Read every value below as a machine-learned estimate of what the stated method would give, not as a calculation or measurement. Some random noise has been added.

For the 1NN complex of C at a site normally held by Se with the O adatom in monolayer MoSe2, ML-estimated HSE06 gives the pairing energy (isolated neutral defects minus neutral pair, positive if bound) as 2.58 eV.
The ML-estimated HSE06 pair binding strength (energy by which the neutral pair lies below its separate neutral constituents) for one Zr atom in place of a host Ti atom and substitutional Ge on the Sr site in adjacent positions in the tetragonal SrTiO3 lattice is 0.8 eV.
Entry for a complex of a vacancy left by a missing Si atom and the Ru_Si substitutional defect at nearest-neighbour separation in SiC (P63mc): ML-estimated HSE06 binding energy (drop in energy from two distant neutral defects to one neutral pair) = about 1.40 eV.
The ML-estimated HSE06 value of the binding energy (energy released when two neutral defects form a neutral pair) for Sc at a site normally held by La in the first coordination shell of one Ti atom in an interstitial position in rhombohedral LaAlO3 is about 3.6 eV.
For the first-neighbour pair formed by Zr at an interstitial site and Sb substituting for O in In2O3 (remark: all defects neutral), ML-estimated HSE06 gives the defect-pair binding energy as 0.71 eV.
Within the ML-estimated HSE06 approximation, the binding energy for the nearest-neighbour configuration of interstitial Ti and interstitial S in zinc-blende GaAs (remark: all defects neutral) takes the value about 1.1 eV.
Turning to the first-neighbour pair formed by a single N atom replacing O and substitutional Re on the Ti site in SrTiO3, the ML-estimated HSE06 neutral-pair binding energy amounts to about 2.02 eV.
In ML-estimated HSE06, the association energy (energy released on pairing, with all species neutral) associated with the nearest-neighbour configuration of As substituting for F and Sb substituting for F in fluorite CaF2 is about 3.36 eV.
As for the nearest-neighbour pair of one Pd atom in place of a host Zn atom and a single Zn vacancy in zinc-blende ZnS, the neutral complex binding energy with ML-estimated HSE06 comes out at about 2.89 eV.
For the defect-pair binding energy (all species neutral, positive for attraction) of the Co interstitial in the first coordination shell of the Zr-on-Be substitution in BeO (P63mc), ML-estimated HSE06 yields -0.5 eV.
In this work, the defect-pair binding energy for the As-on-Se substitution directly beside substitutional Cl on the Se site in bulk 2H-WSe2 (remark: all defects neutral) at the ML-estimated HSE06 level is 1.0 eV.
Going by ML-estimated HSE06, the binding energy (separated minus paired, all defects neutral) for the Au_i defect adjacent to the Sb-on-O substitution in Al2O3 (R-3c) should be 1.6 eV.
The ML-estimated HSE06 number for the neutral complex binding energy of a defect pair in wurtzite AlN with an extra Al atom between lattice sites next to O occupying one N site is 0.01 eV.
